Rough figures, taken from calculations and perturbed at random.

Here the binding energy (positive if they attract) (between neutral defects) for a defect pair of a carbon vacancy and a sulfur atom occupying a carbon lattice site (VC–SC) in 4H-SiC (P63mc, #186) is given by approximate HSE as 3.16 eV.
Evaluating the binding energy (positive if they attract) (between neutral defects) for Si on In's site next to a vacancy of In in CuAu-I ordered InGaAs2 (P-4m2, an ordered alloy) (remark: v_In can rearrange into a lower defect) with approximate HSE gives 0.43 eV.
Within approximate HSE, the binding energy (positive if they attract) (between neutral defects) for a defect pair of an iron atom occupying a gallium lattice site and a fluorine atom occupying an oxygen lattice site (FeGa–FO) in monoclinic Ga2O3 comes to 1.39 eV.
In the approximate HSE description of a defect pair of an yttrium atom occupying a zirconium lattice site and a lanthanum atom occupying a zirconium lattice site (YZr–LaZr) in ZrSiO4 (I41/amd, #141), the binding energy (positive if they attract) (between neutral defects) is about 0.36 eV.
The entry for a defect pair of a titanium vacancy and a fluorine atom occupying an oxygen lattice site (VTi–FO) in tetragonal SrTiO3 (I4/mcm, #140) (remark: sensitive to the host's soft mode; the perfect host can distort, which the reference lacks; the host may rearrange around F_O–v_Ti(0); F_O–v_Ti can rearrange into a lower defect; the host may rearrange around v_Ti(0); v_Ti can rearrange into a lower defect) records the approximate HSE binding energy (positive if they attract) (between neutral defects) as 2.7 eV.
System: a defect pair of a lanthanum atom occupying an aluminum lattice site and a gallium atom occupying an aluminum lattice site (LaAl–GaAl) in alpha-Al2O3 (R-3c, #167); functional: approximate HSE; binding energy (positive if they attract) (between neutral defects): 0.54 eV.
Approximate HSE | a defect pair of a hafnium atom occupying an indium lattice site and an aluminum atom occupying a gallium lattice site (HfIn–AlGa) in InGaZnO4 (P2/m, #10, ordered alloy) | binding energy (positive if they attract) (between neutral defects) | about -0.51 eV
Evaluating the binding energy (positive if they attract) (between neutral defects) for a defect pair of a tellurium vacancy and a phosphorus atom occupying a tellurium lattice site (VTe–PTe) in ZnTe (remark: P_Te–v_Te can rearrange into a lower defect; v_Te can rearrange into a lower defect) with approximate HSE gives about 0.60 eV.
Approximate HSE predicts the binding energy (positive if they attract) (between neutral defects) for a defect pair of a scandium atom occupying a gallium lattice site and a phosphorus atom occupying a nitrogen lattice site (ScGa–PN) in GaN to be about -0.37 eV.
For Cd on Ga's site next to Fe on Ga's site in wurtzite GaN (P63mc), the approximate HSE binding energy (positive if they attract) (between neutral defects) is -0.29 eV.
The binding energy (positive if they attract) (between neutral defects) for B on Si's site next to C on Si's site in 4H-SiC (P63mc), according to approximate HSE, is 0.11 eV.
According to approximate HSE, the binding energy (positive if they attract) (between neutral defects) for a defect pair of a zinc atom occupying an aluminum lattice site and a magnesium atom occupying an aluminum lattice site (ZnAl–MgAl) in AlN equals 0.40 eV.
For a defect pair of a magnesium atom occupying a zirconium lattice site and a chlorine atom occupying an oxygen lattice site (MgZr–ClO) in baddeleyite (ZrO2), approximate HSE gives the binding energy (positive if they attract) (between neutral defects) as about 4.6 eV.
For a defect pair of a gallium vacancy and a calcium atom occupying a gallium lattice site (VGa–CaGa) in monoclinic Ga2O3 (remark: Ca_Ga–v_Ga(0) can rearrange into a lower defect; Ca_Ga–v_Ga can rearrange into a lower defect; v_Ga can rearrange into a lower defect), we find the approximate HSE binding energy (positive if they attract) (between neutral defects) to be 2.69 eV.
With the approximate HSE functional, the binding energy (positive if they attract) (between neutral defects) for a defect pair of a fluorine interstitial defect and a sulfur atom occupying a carbon lattice site (F_i–S_C) in 4H-SiC (P63mc, #186) works out to about 3.30 eV.
